Zn₂SnTe₄O₁₂ (I4̄3m, #217); ML-r2SCAN+rVV10; predicted E_gap 3.83 eV
PbHf2O5 (Pmmn); ML-r²SCAN; predicted E_gap 2.98 eV
Sc2V2Ge2C (I4/mmm); ML-r²SCAN; compression modulus 121 GPa
film of cubic CsPbF₃(100) on cubic AlSb(110); ML-r2SCAN+rVV10 with HSE06 band edges; valence band discontinuity ΔE_v (positive if higher in CsPbF₃) -1.48 eV
YSc₂Zr₂ (P4/mbm, #127); ML-r²SCAN; elastic shear modulus 31.8 GPa
bilayer of Al₆AgS₆; ML-r2SCAN+rVV10 (remark: this method failed a lab check); ideal work of separation 0.256 J m⁻²
ZrCuZn2 (Cmcm); ML-r²SCAN; predicted E_gap 0.00 eV
Sr₂Ca₆MgBi₃N₃ (P3, #143), S_N defect; an ML model of the study of a defect (r2SCAN+rVV10, against HSE06's band edges) (remark: further charges may be stable); defect formation energy at mid-gap under the most favorable growth conditions 0.94 eV
interface of β-(AlₓGa₁₋ₓ)₂O₃ (x = 0.75) with β-AlGaO₃, coherently strained to (001)-oriented β-Al₀.₅Ga₁.₅O₃; an ML model of a dielectric-dependent hybrid + spin-orbit coupling (remark: this method failed a lab check); conduction band discontinuity ΔE_c (positive if higher in β-AlGaO₃) -0.39 eV
InMgPb (Pnma, #62); ML-HSE; predicted E_gap 0.00 eV
NaLiZn₃Ge₃P₄Se₄ (P4̄, #81); ML-HSE; formation energy from the elements -0.53 eV atom⁻¹
bilayer of ZnC₄H₂O₄(H₂O)₂; ML-r2SCAN+rVV10 (remark: this method failed a lab check); ideal work of separation 0.621 J m⁻²
bilayer of IrS₃; ML-r2SCAN+rVV10 (remark: this method failed a lab check); ideal work of separation 0.497 J m⁻²
(102) FrNiV₁₄BS₂ surface (P1, #1); ML-RPBE; oxygen adsorption energy calculated with the RPBE functional -2.42 eV
indium-arsenic-tellurium glass (13 at.% In, 9 at.% As and 78 at.% Te); ML-r2SCAN+rVV10 (remark: a learned potential made the glass); formation energy -0.02 eV atom⁻¹
interface of InAs₁₋ₓSbₓ (x = 0.375) with AlₓGa₁₋ₓSb (x = 0.375), coherently strained to (001)-oriented GaSb; ML-HSE06 + spin-orbit coupling (remark: this method failed a lab check); conduction band discontinuity ΔE_c (positive if higher in Al₀.₃₇₅Ga₀.₆₂₅Sb) 1.07 eV